Output of a DFT surrogate for real and hypothetical materials (not first-principles results)

We ran ML-HSE06 with spin–orbit coupling on the interface of In0.1875Al0.125Ga0.6875As0.5P0.5 with Al0.875Ga0.125As0.8125P0.1875 (substrate: In0.25Al0.75As(001)) (remark: this method failed a lab check) and found that its conduction-band offset (Al0.875Ga0.125As0.8125P0.1875 minus In0.1875Al0.125Ga0.6875As0.5P0.5) is -0.03 eV.